compound, method, remark, n-type Schottky barrier height [eV]
tetragonal NbPd₃(001)/CuRhS₂(101) (I4̄2d) Schottky contact, ML-r2SCAN+rVV10 with HSE06 band edges, this method failed a lab check, 0.46
TaN(101̄0) (P6̄2m)/orthorhombic BaPdS₂(010) Schottky contact, ML-r2SCAN+rVV10 with HSE06 band edges, this method failed a lab check, 0.02
orthorhombic CuTe(001)/monoclinic BiScO₃(010) Schottky contact, ML-r2SCAN+rVV10 with HSE06 band edges, this method failed a lab check, 1.50
Immm V3B4(001) on F-43m ZnSe(110), ML-r2SCAN+rVV10 with HSE06 band edges, this method failed a lab check, 0.59
hexagonal Ti(101̄0)/cubic PbS(100) Schottky contact, ML-r2SCAN+rVV10 with HSE06 band edges, this method failed a lab check, 0.10
cubic Co₂MnSi(110)/trigonal SrMg₂As₂(0001) Schottky contact, ML-r2SCAN+rVV10 with HSE06 band edges, this method failed a lab check, 0.60
β-Co(100)/cubic LaP(100) Schottky contact, ML-r2SCAN+rVV10 with HSE06 band edges, this method failed a lab check, -0.45
tetragonal TaMoN(001)/tetragonal NiSi₃P₄(100) Schottky contact, ML-r2SCAN+rVV10 with HSE06 band edges, this method failed a lab check, 0.83
tetragonal MnAl(101)/cubic K₂Se(111) Schottky contact, ML-r2SCAN+rVV10 with HSE06 band edges, this method failed a lab check, 2.07
hexagonal ZrNi₃(0001)/cubic ScN(100) Schottky contact, ML-r2SCAN+rVV10 with HSE06 band edges, this method failed a lab check, 0.00
Fd-3m HfMo2(100) on Pnma Ca3SiO(100), ML-r2SCAN+rVV10 with HSE06 band edges, this method failed a lab check, 0.51
hexagonal YCu₅(101̄0)/B1 MgO(100) Schottky contact, ML-r2SCAN+rVV10 with HSE06 band edges, this method failed a lab check, 2.55
bct In(101)/triclinic HfZrO₄(001) [baddeleyite (001)] Schottky contact, ML-r2SCAN+rVV10 with HSE06 band edges, this method failed a lab check, 1.17
monoclinic NbAs₂(001)/B1 MgO(100) Schottky contact, ML-r2SCAN+rVV10 with HSE06 band edges, this method failed a lab check, 2.64
I4/mmm In(101) on C2/m MnPS3(001), ML-r2SCAN+rVV10 with HSE06 band edges, this method failed a lab check, 0.50
hexagonal MgB₂(0001)/tetragonal PtS(101) Schottky contact, ML-r2SCAN+rVV10 with HSE06 band edges, this method failed a lab check, 0.73
"Pm-3m HoRh(110) on I4/mmm Pr2O2Te(101), fit 2", ML-r2SCAN+rVV10 with HSE06 band edges, this method failed a lab check; 4f levels left out, 0.67
cubic SrMg(111)/rhombohedral LiNbO₃(112̄0) Schottky contact, ML-r2SCAN+rVV10 with HSE06 band edges, this method failed a lab check, 0.35
tetragonal V₈N(100)/tetragonal Ba₂CaWO₆(001) Schottky contact, ML-r2SCAN+rVV10 with HSE06 band edges, this method failed a lab check, 0.41
B1 LaBi(100)/bixbyite Gd₂O₃(110) Schottky contact, ML-r2SCAN+rVV10 with HSE06 band edges, this method failed a lab check; 4f levels left out, 1.54
L12 VRh₃(100)/chalcopyrite AgAlTe₂(110) Schottky contact, ML-r2SCAN+rVV10 with HSE06 band edges, this method failed a lab check, 0.95
orthorhombic PdGe(101)/monoclinic CaGa₄O₇(100) Schottky contact, ML-r2SCAN+rVV10 with HSE06 band edges, this method failed a lab check, 1.68
TaN(112̄0) (P6̄m2)/cubic MgS(100) Schottky contact, ML-r2SCAN+rVV10 with HSE06 band edges, this method failed a lab check, 1.25
"P6/mmm CoSn(0001) on Pm-3m ScF3(110), fit 3", ML-r2SCAN+rVV10 with HSE06 band edges, this method failed a lab check, 2.43
tetragonal TiAl(110)/tetragonal BaMoO₄(001) Schottky contact, ML-r2SCAN+rVV10 with HSE06 band edges, this method failed a lab check, 0.74
hexagonal ScB₂(112̄0)/M'-type GdTaO₄(001) Schottky contact, ML-r2SCAN+rVV10 with HSE06 band edges, this method failed a lab check; 4f levels left out, 1.21
Fd-3m LuIr2(111) on Pnnm RuAs2(001), ML-r2SCAN+rVV10 with HSE06 band edges, this method failed a lab check, 0.56
body-centered cubic Mo(110)/skutterudite IrAs₃(110) Schottky contact, ML-r2SCAN+rVV10 with HSE06 band edges, this method failed a lab check, 0.97
hexagonal WC(101̄0)/rhombohedral SrZrN₂(101̄4) Schottky contact, ML-r2SCAN+rVV10 with HSE06 band edges, this method failed a lab check, 0.39
orthorhombic Ni₂Si(001)/cubic Na₂Se(111) Schottky contact, ML-r2SCAN+rVV10 with HSE06 band edges, this method failed a lab check, 0.76
3C-Ag(100)/tetragonal Cu₂CdGeSe₄(001) Schottky contact, ML-r2SCAN+rVV10 with HSE06 band edges, this method failed a lab check, 0.03
cubic TaC(100)/cubic InAs(111)A Schottky contact, ML-r2SCAN+rVV10 with HSE06 band edges, this method failed a lab check, -0.19